Predictions of a model fitted to DFT for real and hypothetical materials (not calculations):

When the (10-10) surface of KAlTiO4 in P31c is calculated with ML-r2SCAN meta-GGA, the ionization energy is 5.55 eV. When the (010) surface of strontium thiogallate in Cccm is calculated with ML-r2SCAN meta-GGA, the ionization energy is 4.59 eV. We ran ML-r2SCAN+rVV10 on the (11-20) surface of rubidium hexafluorobromate in R-3 and found that its ionization energy is 8.31 eV. We ran ML-r2SCAN meta-GGA on the (100) surface of SrGaAlTe4 in P4/nbm and found that its ionization energy is 5.78 eV. We ran ML-r2SCAN meta-GGA on the (010) surface of Sc3GaS6 in Pnnm and found that its ionization energy is 6.33 eV. We ran ML-r2SCAN meta-GGA on the (101) surface of ZrSeF2 in Pmma and found that its ionization energy is 6.08 eV. We ran ML-r2SCAN+U on the (11-2) surface of SrCoTaO5 in C2/c and found that its ionization energy is 5.91 eV. We ran ML-r2SCAN meta-GGA on the (100) surface of CuAsS in Pnma and found that its ionization energy is 4.55 eV. When the (11-1) surface of AlHfVO6 in C2 is calculated with ML-r2SCAN meta-GGA, the ionization energy is 7.64 eV. We ran ML-r2SCAN meta-GGA on the (10-10) surface of AcF3 in P63/mmc and found that its ionization energy is 8.32 eV. We ran ML-r2SCAN meta-GGA on the (100) surface of AuYO3 in P21/c and found that its ionization energy is 5.62 eV. We ran ML-r2SCAN meta-GGA on the (100) surface of Ba4Sr3Ca3P6H2 in P42/mnm and found that its ionization energy is 3.08 eV.